Compound  Method  Remark  Work of interfacial separation [J/m^2]
P42/mnm TiO2 (110)/P-62m NaO (10-10) interface  ML-r2SCAN+rVV10  this method failed a lab check  1.3
P6/mmm YGa2 (0001)/P-3m1 Ba5Nb4O15 (0001) interface  ML-r2SCAN+rVV10  this method failed a lab check  2.0